Estimated by a model fitted to DFT

| Formula | Functional | Work of separation [J/m^2] |
|---|---|---|
| CaGa$_2$As$_2$ (10$\bar{1}$4) [R$\bar{3}$m] on a CsN$_3$ (112) [I4/mcm] substrate | ML-predicted r2SCAN+rVV10 | 0.53 |